Estimated by a model fitted to DFT

Calculations on Pt(001) in contact with TiC(001) with ML-r²SCAN+rVV10 (remark: this method has passed no lab check, and failed one on pairs that react) yield an ideal work of separation of 3.4 J/m2.
Calculations on Pnnm CrB4(101) on P63/mmc Ho(10-10) with ML-r²SCAN+rVV10 yield an ideal work of separation of 3.8 J/m2.
Calculations on P-6m2 WN(10-10) on Pnma BaBr2(100) with ML-r²SCAN+rVV10 (remark: this method failed a lab check: work of separation) yield an ideal work of separation of 0.3 J/m2.
With ML-r²SCAN+rVV10, we obtain for a K$_{2}$Pt(110)/CuInTe$_{2}$(110) stack an ideal work of separation of 0.9 J/m2.
Calculations on a Nb$_{2}$GaC(10-10)/Nb(110) stack with ML-r²SCAN+rVV10 yield an ideal work of separation of 2.8 J/m2.
Calculations on a ZrTe$_{2}$(0001)/Ti$_{2}$Se(010) stack with ML-r²SCAN+rVV10 yield an ideal work of separation of 1.2 J/m2.
Calculations on P63/mmc MnAs(10-10) on F-43m SiGe(110) with ML-r²SCAN+rVV10 (remark: this method failed a lab check: work of separation) yield an ideal work of separation of 2 J/m2.
With ML-r²SCAN+rVV10, we obtain for a ZrTe(11-20)/Mg$_{3}$Sb$_{2}$(0001) stack (remark: this method failed a lab check: work of separation) an ideal work of separation of 1 J/m2.